ML estimates for known or invented materials:

Calculations on Co₂CrDy₃Ga₉ in Pmmn, No. 59 with ML-DFT (r2SCAN) yield a bulk modulus of 98 GPa.
Calculations on In₂Li₂S₆Si in Cc, No. 9 with ML-DFT (r2SCAN) yield a bulk modulus of 31 GPa.
Calculations on C₃Ca₄S in P1, No. 1 with ML-DFT (r2SCAN) yield a bulk modulus of 47 GPa.
Calculations on AlGa₂In₈Ni₈ in Fdd2, No. 43 with ML-DFT (r2SCAN) yield a bulk modulus of 113 GPa.